| Crystal | Symmetry | Case | Functional | Result |
|---|---|---|---|---|
| low-temperature orthorhombic La$_{2}$NiO$_{4}$ | - | - | ML-r²SCAN | vibrational free energy (600 K) -92 meV/atom |
| LaRu$_{2}$W$_{10}$ | Cmcm | - | ML-r²SCAN | interband ε2 (5 eV) 17 |
| Te6P2Pd3Ru | C2 | - | ML-r²SCAN | spin polarisation at Fermi level 8 % |
| Na2RuF6 | P321 | at 300 K | ML-r²SCAN | lattice thermal conductivity 1.1 W/(m K) |